- a-SiO2/mercury oxide/a-HfO2 heterostructure with an interlayer cation sheet density of 3.6×10¹⁴ cm⁻²: ML-r²SCAN (remark: a learned potential made the glass; this method failed a lab check; the HfO2 is largely crystalline) threshold shift -0.661 V
- amorphous SiO2/HfO2 stack with an oxide layer whose cations are 50% scandium and 50% ytterbium: ML-r²SCAN (remark: a learned potential made the glass; this method failed a lab check; the HfO2 is largely crystalline) threshold shift -0.179 V